Calculated results with some random noise added

compound & space group & case & theory & remark & result \\
\hline
monoclinic HfO2 & - & C substituting for O immediately neighbouring Sr occupying one Hf site & approximate HSE06 & - & stabilization energy of the pair in C_O(+4) + Sr_Hf(-2) → C_O–Sr_Hf(+2) 2.59 eV \\
diamond cubic Si & Fd-3m & C_Si-H_i pair & approximate HSE06 & - & binding energy for all-neutral constituents 0.61 eV \\
wurtzite GaN & P63mc & Mg on the Ga sublattice next to one Si atom in place of a host Ga atom & approximate HSE06 & - & binding energy associated with Mg_Ga(-1) + Si_Ga(+1) → Mg_Ga–Si_Ga(0) 0.53 eV \\
wurtzite AlN & - & Mg on Al's site next to Mg on Al's site & approximate HSE06 & - & binding energy of the neutral pair -0.01 eV \\
monoclinic ZrO2 & - & F on O's site next to Sr on Zr's site & approximate HSE06 & the host may rearrange around F_O–Sr_Zr(+2); the host may rearrange around Sr_Zr(+2) & binding energy evaluated at the host's own trapped hole's level 0.51 eV \\
β-Ga2O3 & C2/m & In at a site normally held by Ga paired with one Mg atom in place of a host Ga atom at nearest-neighbour distance & approximate HSE06 & - & defect-pair binding energy for In_Ga(0) + Mg_Ga(-1) → In_Ga–Mg_Ga(-1) 0.02 eV \\
3C-SiC & - & C at a site normally held by Si with a single Al atom replacing Si as its nearest neighbour & approximate HSE06 & - & binding energy (positive if they attract) (Al_Si(-1) + C_Si(0) → Al_Si–C_Si(-1)) -0.01 eV \\
alpha-quartz SiO2 & P3221 & single F atom replacing O next to substitutional N on the O site & approximate HSE06 & F_O–N_O(+1) has rearranged away from the named sites & binding energy at E_F = the valence band's top -0.31 eV \\
α-Al2O3 & - & substitutional Fe on the Al sublattice & approximate HSE06 & - & +2/+1 ionization level above the VBM 0.22 eV \\
HfZrO4 & Pc & complex of Al occupying one Zr site and the Ga-on-Hf substitution at nearest-neighbour separation, an ordered alloy & approximate HSE06 & the host may rearrange around Al_Zr–Ga_Hf(0) & binding energy for all-neutral constituents 1.35 eV \\
bixbyite Y2O3 & - & F at a site normally held by O next to Al occupying one Y site & approximate HSE06 & - & E(+1/0) − E_VBM 5.05 eV \\